Output of a DFT surrogate for known or invented materials.

Formula  Space group  Case  Method  Remark  Result
FeSrF5  P2_1/c  Sr–Fe antisite pair, charge: 0  ML-r2SCAN+U  -  total energy change on exchanging the positions of two nearby atoms 2.57 eV
Pd4Fe2Al2Ca5  I4/mmm  -  ML-DFT-r2SCAN  -  bulk elastic modulus 59 GPa
In5ScLu6O18  Cm  -  ML-r2SCANh  -  heat of formation -3.00 eV/atom
TiO2  P21/c  (013) surface  ML-DFT-r2SCAN  -  ionization energy 7.48 eV
ThN(111) (Fm-3m) deposited on Sr3Ti2O7(001) (I4/mmm)  -  -  ML-r2SCAN+rVV10 with HSE06 band edges  this method failed a lab check  barrier height Φ_Bn 0.01 eV
Be11Ga2S12  C2  -  ML-DFT-r2SCAN  -  elastic shear modulus 56 GPa
AuPdIr  I4mm  -  ML-DFT-r2SCAN  -  heat of formation 0.13 eV/atom
AlPO4(10-10) (P3_121)/PbTe(100) (Fm-3m) heterointerface  -  -  ML-r2SCAN+rVV10 with HSE06 band edges  -  VBM of AlPO4 relative to PbTe -5.72 eV